# Learned estimates of DFT results for possibly hypothetical materials (not simulated directly)

With ML-r2SCAN, we obtain for Sc and Au on each other's sites in Sc3In12Cu2Au [Pmmm] (charge: 0) an energy to exchange two nearby atoms of 1.10 eV.
Calculations on Na2PdCuSn2(010) surface [Cccm] with ML-RPBE yield an adsorption energy of CO by RPBE of -0.21 eV.
With ML-r²SCAN, quasi-harmonic to first order, we obtain for Zr6Co3Mo4 [P63/mmc] a mean linear thermal expansion at 300 K by r2SCAN of 7.2 10⁻⁶/K.
With ML-HSE06, we obtain for BaSrCrO4 [R-3m] a predicted band gap of 2.94 eV.
With ML-HSE06, we obtain for La2ScTe4 [C2/m] a predicted band gap of 0.00 eV.
With ML-r²SCAN+rVV10 with HSE06 band edges, we obtain for P63/mmc V2AlC(0001) on P63mc GaN(10-10) (remark: this method failed a lab check) an electron barrier of 0.89 eV.
With ML-HSE06, we obtain for Va_N in Al11O15N [P1] (remark: further charges may be stable) a transition level above valence band (0/-1) of 5.86 eV.
Calculations on CoGa2TeO8 [Cmmm] with ML-r²SCAN+U yield a predicted band gap of 0.68 eV.
With ML-r2SCAN, we obtain for InCu11SiO7 [Pmmm] a predicted band gap of 0.00 eV.
Calculations on Te3S2F20 [P-1] with ML-r²SCAN+rVV10 yield a formation energy of -2.09 eV per atom.
Calculations on the Al0.8125In0.1875As/Ga0.625Al0.375Sb heterojunction grown on GaAs(001) with ML-HSE06 with spin–orbit coupling (remark: this method failed a lab check) yield a hole barrier from the first layer into the second of -1.38 eV.
Calculations on AgTeNa [F-43m] (temperature: 300) with ML-r²SCAN+rVV10 yield a mean lattice thermal conductivity with one isotope of each element at 300 K by the Boltzmann equation in r2SCAN of 0.78 W/(m K).